Provenance: each value below was estimated by a machine-learned model emulating the named method, and none was calculated or measured. Some random noise has been added.

For F on O's site next to H on O's site in theta-Al2O3 (C2/m), the E_bind (positive means attraction) for neutral defects at the surrogate DFT-HSE06 level of theory is about 1.9 eV.
Going by surrogate DFT-HSE06, the pairing energy (neutral defects, positive means attraction) for a Cu vacancy adjacent to a vanadium-for-Cu substitution in Cu2O (Pn-3m) should be about 2.14 eV.
As for the Co(0001)-on-MoSi₂(001) interface carrying F at an areal density of 13.0 nm^-2 (remark: not checked against measurements), the interfacial work of separation with surrogate DFT-r2SCAN comes out at 0.0 J/m^2.
Modelling Ge substituting for Si at the plane of contact between Ca and Si(001) (remark: an idealized interface) with surrogate DFT-r2SCAN, one finds that the solute segregation energy (energy with the dopant at its preferred interface site less that with it in the semiconductor) is -0.3 eV.
